Machine-learning estimates, not calculations

Task: estimate the estimated r²SCAN+rVV10 result for orthorhombic perovskite-structured LaGaO3(100) with an AgMg(110) overlayer (remark: this method failed a lab check: a work of adhesion's change between two substrates).
Answer: work of separation 1.36 J/m²

Task: estimate the estimated r²SCAN+rVV10 result for monoclinic ZrTe3(001) deposited on orthorhombic BaNb2O6(001) (remark: this method failed a lab check: work of separation).
Answer: work of separation 0.38 J/m²

Task: estimate the estimated r²SCAN+rVV10 result for hexagonal Pt2Si3(10-10) deposited on orthorhombic YCuS2(100) (remark: this method failed a lab check: work of separation).
Answer: work of separation 0.87 J/m²

Task: estimate the estimated r²SCAN+rVV10 result for Fm-3m VN(100) on P4/nmm PrOBr(001) (remark: this method failed a lab check: work of separation).
Answer: work of separation 0.46 J/m²

Q: What does estimated r²SCAN+rVV10 give for hexagonal Ru7B3(10-10) deposited on orthorhombic HfSi(001)?
A: The work of separation is 4.04 J/m².

Task: estimate the estimated r²SCAN+rVV10 result for TaN(11-20) [P-6m2] deposited on tetragonal TiGa3(112).
Answer: work of separation 3.28 J/m²

Q: What does estimated r²SCAN+rVV10 give for hexagonal LaGa2(10-12) deposited on cubic antiperovskite Na3OCl(100) (remark: this method failed a lab check: work of separation)?
A: The work of separation is 1.68 J/m².

Task: estimate the estimated r²SCAN+rVV10 result for cubic ScB12(111) deposited on rhombohedral PtTe(0001).
Answer: work of separation 1.15 J/m²

Q: What does estimated r²SCAN+rVV10 give for MgCu2-type YNi2(111) deposited on monoclinic HfS3(001) (remark: this method failed a lab check: work of separation)?
A: The work of separation is 2.32 J/m².

Q: What does estimated r²SCAN+rVV10 give for rutile-type RuO2(110) deposited on cubic SnF3(100) (remark: this method failed a lab check: work of separation)?
A: The work of separation is 0.92 J/m².

Q: What does estimated r²SCAN+rVV10 give for TiAl3-type NbGa3(101) deposited on cubic Ir3Ge7(110)?
A: The work of separation is 2.66 J/m².

Q: What does estimated r²SCAN+rVV10 give for anti-ThCr2Si2-type Gd2BiO2(001) deposited on tetragonal TaO2(110)?
A: The work of separation is 2.53 J/m².

Task: estimate the estimated r²SCAN+rVV10 result for orthorhombic BaZnF4(110) deposited on tetragonal BaTe2(101).
Answer: work of separation 0.82 J/m²

Task: estimate the estimated r²SCAN+rVV10 result for P6/mmm BaAg5(10-10) on P63/mmc ScAl3C3(0001) (remark: this method failed a lab check: work of separation).
Answer: work of separation 1.91 J/m²

Q: What does estimated r²SCAN+rVV10 give for Pm-3m SrTl(100) on Fm-3m ThN(100)?
A: The work of separation is 1.39 J/m².

Task: estimate the estimated r²SCAN+rVV10 result for P63/mmc TiSe(10-10) on P63/mmc BaAgSb(0001) (remark: this method failed a lab check: work of separation).
Answer: work of separation 0.48 J/m²

Task: estimate the estimated r²SCAN+rVV10 result for CuAu-type NbIr(100) deposited on monoclinic As2Te3(201) (remark: this method failed a lab check: work of separation).
Answer: work of separation 2.93 J/m²

Q: What does estimated r²SCAN+rVV10 give for MnP-structured NiGe(111) with a Be(0001) overlayer (remark: this method has passed no lab check, and failed one on pairs that react)?
A: The work of separation is 2.3 J/m².

Q: What does estimated r²SCAN+rVV10 give for orthorhombic Pd3Te2(010) deposited on cubic ScS(100)?
A: The work of separation is 1.39 J/m².

Q: What does estimated r²SCAN+rVV10 give for cubic La2Hf2O7(110) deposited on rhombohedral RbLaO2(10-14)?
A: The work of separation is 1.03 J/m².

Q: What does estimated r²SCAN+rVV10 give for rhombohedral Sr2NBr(10-14) deposited on tetragonal BaTiO3(210)?
A: The work of separation is 2.23 J/m².

Task: estimate the estimated r²SCAN+rVV10 result for hexagonal Tb(0001) deposited on hexagonal ScB2(0001).
Answer: work of separation 4.27 J/m²

Task: estimate the estimated r²SCAN+rVV10 result for Pm-3m ErMg(100) on I41/a CaZnF4(001) (remark: this method failed a lab check: work of separation).
Answer: work of separation 2.85 J/m²

Q: What does estimated r²SCAN+rVV10 give for P63/mmc PtSn(10-10) on I41/a BaWO4(001) (remark: this method failed a lab check: work of separation)?
A: The work of separation is 0.46 J/m².

Q: What does estimated r²SCAN+rVV10 give for C40-structured TaSi2(10−11) with an AgMg(110) overlayer (remark: this method has passed no lab check, and failed one on pairs that react)?
A: The work of separation is 2.21 J/m².

Q: What does estimated r²SCAN+rVV10 give for P4/nmm BiOCl(001) on Fd-3m MgAl2O4(100)?
A: The work of separation is 1.08 J/m².

Task: estimate the estimated r²SCAN+rVV10 result for rhombohedral PtTe(0001) deposited on orthorhombic CrB(010).
Answer: work of separation 2.2 J/m²

Task: estimate the estimated r²SCAN+rVV10 result for Fm-3m KCl(100) on Pnma CuSbS2(001).
Answer: work of separation 0.24 J/m²

Task: estimate the estimated r²SCAN+rVV10 result for hexagonal SrCuAs(10-10) deposited on cubic GaSb(110).
Answer: work of separation 0.7 J/m²

Task: estimate the estimated r²SCAN+rVV10 result for Fd-3m C(110) on F-43m YNiSb(110).
Answer: work of separation 2.82 J/m²

Task: estimate the estimated r²SCAN+rVV10 result for R-3m PdCoO2(0001) on P63/mmc La(0001).
Answer: work of separation 5.36 J/m²

Task: estimate the estimated r²SCAN+rVV10 result for P6/mmm VB2(10-11) on R-3 Zn2SiO4(11-20) (remark: this method failed a lab check: work of separation).
Answer: work of separation 1.55 J/m²